# Values estimated by a neural network for real and hypothetical materials

Within ML-r2SCAN on a learned potential's paths, Ag migration by the vacancy mechanism in Ag2CaSiS4 (space group Pmn21) (charge: 1, path: the easiest) is found to have a migration barrier of 0.35 eV.
Within ML-r2SCAN on a learned potential's paths, V(Sr) migration in Sr2CoC4 (space group P-1, No. 2) (ion charge: 3, path: the easiest) is found to have a migration barrier of 0.95 eV.
V(Ba) migration in BaBi2Ta2O9 (space group Cmc2_1, No. 36) (ion charge: 2, path: the easiest) was studied in ML-r2SCAN on a learned potential's paths, where its migration barrier equals 4.21 eV.
Vac(V) migration in CuVO2 (space group C2/m, No. 12) (ion charge: 3, path: the easiest) was studied in ML-r2SCAN+U on a learned potential's paths, where its migration barrier equals 1.33 eV.
Within ML-r2SCAN on a learned potential's paths, Vac(C) migration in Sc3V11C12 (space group C2/m, No. 12) (path: the easiest) is found to have a migration barrier of 3.18 eV.
Within ML-r2SCAN on a learned potential's paths, Ta migration by the vacancy mechanism in BaTa2O6 (space group P-31m) (charge: 2, path: the easiest) is found to have a migration barrier of 2.51 eV.
O migration by the vacancy mechanism in Sc2O2Se (space group I4/mmm) (charge: -2, path: the easiest) was studied in ML-r2SCAN on a learned potential's paths, where its migration barrier equals 0.80 eV.
Within ML-HSE06 on a learned potential's paths, Mg interstitial migration in ordered MgTe0.25Se0.75 (space group P-43m, No. 215) (ion charge: 2, path: the easiest) is found to have a migration barrier of 0.81 eV.
Within ML-HSE06 on a learned potential's paths, V(C) migration in Th2COTe (space group Cccm, No. 66) (ion charge: 2, path: the easiest) is found to have a migration barrier of 2.19 eV.
Sr migration by the interstitial mechanism in SrAl2O4 (space group Pnma) (charge: 2, path: the easiest) was studied in ML-r2SCAN on a learned potential's paths, where its migration barrier equals 2.01 eV.
Within ML-HSE06 on a learned potential's paths, Sr migration by the interstitial mechanism in SrO (space group Fm-3m) (charge: 2, path: the easiest) is found to have a migration barrier of 0.54 eV.
La migration by the vacancy mechanism in LaCeO3 (space group C2) (charge: 2, path: the easiest) was studied in ML-HSE06 on a learned potential's paths, where its migration barrier equals 1.98 eV.
Within ML-r2SCAN on a learned potential's paths, O interstitial migration in O (space group I4/mmm, No. 139) (path: the easiest) is found to have a migration barrier of 0.41 eV.
Within ML-HSE06 on a learned potential's paths, V(Hf) migration in NaAg2CuHf2O6 (space group C2/m, No. 12) (ion charge: 2, path: the easiest) is found to have a migration barrier of 2.20 eV.
Within ML-r2SCAN on a learned potential's paths, V(Sn) migration in CaSnSb (space group Fddd, No. 70) (path: the easiest) is found to have a migration barrier of 0.56 eV.
V(Be) migration in BeS (space group Fm-3m, No. 225) (ion charge: 2, path: the easiest) was studied in ML-HSE06 on a learned potential's paths, where its migration barrier equals 1.02 eV.
V(Pd) migration in Fe2Pd3 (space group Cmcm, No. 63) (path: the easiest) was studied in ML-r2SCAN on a learned potential's paths, where its migration barrier equals 0.74 eV.
V(W) migration in ZrW2O8 (space group P-3m1, No. 164) (ion charge: 2, path: the easiest) was studied in ML-HSE06 on a learned potential's paths, where its migration barrier equals 2.09 eV.
Within ML-r2SCAN+rVV10 on a learned potential's paths, V(Ba) migration in Li4BaAs2 (space group R-3m, No. 166) (ion charge: 3, path: the easiest) is found to have a migration barrier of 1.28 eV.
V(Pt) migration in IrPt6Cu (space group I4/mmm, No. 139) (path: the easiest) was studied in ML-r2SCAN on a learned potential's paths, where its migration barrier equals 1.44 eV.
V(Co) migration in CoAl2InN4 (space group I-42m, No. 121) (ion charge: 2, path: the easiest) was studied in ML-r2SCAN on a learned potential's paths, where its migration barrier equals 2.03 eV.
Au interstitial migration in ZrTiAl4Ni3Au5 (space group P4/mmm, No. 123) (path: the easiest) was studied in ML-r2SCAN on a learned potential's paths, where its migration barrier equals 0.32 eV.
Within ML-r2SCAN on a learned potential's paths, Li interstitial migration in LiAl6Cd2AgTe8S4 (space group C2, No. 5) (ion charge: 1, path: the easiest) is found to have a migration barrier of 0.48 eV.
Within ML-r2SCAN on a learned potential's paths, Vac(Ag) migration in Ag3VO4 (space group P-43n, No. 218) (ion charge: 1, path: the easiest) is found to have a migration barrier of 0.06 eV.
Within ML-r2SCAN on a learned potential's paths, Te interstitial migration in Nb3Te4 (space group C2/m, No. 12) (path: the easiest) is found to have a migration barrier of 0.27 eV.
Within ML-r2SCAN on a learned potential's paths, H interstitial migration in Ti6Fe12Cu3H8 (space group P-3m1, No. 164) (path: the easiest) is found to have a migration barrier of 0.76 eV.
Within ML-HSE06 on a learned potential's paths, V(S) migration in CsBiS2 (space group P6_3/mmc, No. 194) (ion charge: -2, path: the easiest) is found to have a migration barrier of 0.70 eV.
Within ML-r2SCAN on a learned potential's paths, Cu interstitial migration in CuSmS2 (space group R-3m, No. 166) (ion charge: 1, path: the easiest) is found to have a migration barrier of 0.36 eV.
Te migration by the vacancy mechanism in As5Te6 (space group P-3m1) (path: the easiest) was studied in ML-r2SCAN+rVV10 on a learned potential's paths, where its migration barrier equals 0.88 eV.
V(N) migration in Al2WN4 (space group Cmmm, No. 65) (path: the easiest) was studied in ML-r2SCAN on a learned potential's paths, where its migration barrier equals 1.77 eV.
Within ML-r2SCAN on a learned potential's paths, V(As) migration in Hf7MoAs8 (space group Fm-3m, No. 225) (path: the easiest) is found to have a migration barrier of 2.23 eV.
Ba migration by the vacancy mechanism in Ba2SnO4 (space group P21/c) (charge: 2, path: the easiest) was studied in ML-HSE06 on a learned potential's paths, where its migration barrier equals 1.38 eV.